tetragonal Sr₃SiO₅(110) on top of CrB-type TaB(010) / ML-r2SCAN+rVV10 (remark: this method failed a lab check) / interface separation energy 1.91 J m⁻²
HgLaNi₂Sr(0 1 0) surface (space group Cmmm, #65) / ML-RPBE / DFT-RPBE adsorption energy E_ads of N -0.05 eV
PbZr0.25Ti0.75O3/AgNbO3 on LaAl0.5Ga0.5O3(001) / an ML model of a dielectric-dependent hybrid + spin-orbit coupling (remark: this method failed a lab check) / barrier height for electrons going from PbZr₀.₂₅Ti₀.₇₅O₃ to AgNbO₃ -0.46 eV
amorphous (Ta₂O₅)₀.₆₁₃(TeO₂)₀.₃₈₇ / ML-r2SCAN+rVV10 (remark: a learned potential made the glass) / energy of formation from the elements -2.60 eV per atom
amorphous Zn50Zr23Ga15Fe12 oxide / ML-r2SCAN+rVV10 (remark: a learned potential made the glass) / elastic modulus 104 GPa
amorphous Ge₁₁As₂₇Se₆₂ / ML-r2SCAN+rVV10 (remark: a learned potential made the glass) / elastic modulus 14.4 GPa
GeLaO₇Re (space group Pca2₁, #29) / ML-r2SCAN+rVV10 / B_0 54 GPa
amorphous Al₅₆Ca₂₉Ga₁₅ / ML-r2SCAN meta-GGA (remark: a learned potential made the glass; the modulus is about 15% above a fully relaxed glass's) / elastic modulus 57 GPa
BaS₄U (space group C2/m, #12), for T = 300 K / ML-r2SCAN+rVV10 / lattice thermal conductivity without isotope scattering 2.50 W/mK
1L WSSe (Se side down) supported on Rh(111) / ML-r2SCAN+rVV10 with HSE06 band edges (remark: this method failed a lab check) / Φ_Bn 1.14 eV
amorphous (SiO₂)₀.₈₆₃(SrO)₀.₁₂₂(Na₂O)₀.₀₁₅ / ML-r2SCAN+rVV10 (remark: a learned potential made the glass) / energy of formation from the elements -3.01 eV per atom
Ce₄F₄S₃Te (space group P2₁/m, #11) / ML-HSE06 hybrid DFT / high-frequency dielectric constant ε_∞ 5.35
As₃Hf₂Sc₃(101̄0) surface (space group P6₃/mcm, #193) / ML-RPBE / DFT-RPBE adsorption energy E_ads of O -3.26 eV
amorphous (Ta₂O₅)₀.₅₁(Al₂O₃)₀.₃(Y₂O₃)₀.₁₉ / ML-r2SCAN+rVV10 (remark: a learned potential made the glass) / material density 6.40 g/cm^3
Sn (space group I4₁/amd, #141), dilute Si impurity / ML-r2SCAN meta-GGA / solution energy E_sol (elemental solute reference) 0.95 eV
cubic ZrO₂(110) grown on orthorhombic Rh₂S₃(001) / ML-r2SCAN+rVV10 with HSE06 band edges / barrier height for holes going from ZrO₂ to Rh₂S₃ -1.77 eV